# Machine-learning estimates for possibly hypothetical materials (not calculations)

Within ML-r²SCAN+rVV10, Gd4Si4AsN in Fdd2 is found to have a plasma frequency ω_p of 2.2 eV. Ba₂CuGe₂Si in Fmmm was studied in ML-r²SCAN, where its plasma frequency ω_p equals 1.2 eV. Within ML-r²SCAN, YSc₃Te₄ in R3̄m is found to have a plasma frequency ω_p of 4.2 eV. Hf₂Zr₁₅Ga₂C₁₄ in R3m was studied in ML-r²SCAN, where its plasma frequency ω_p equals 2.7 eV.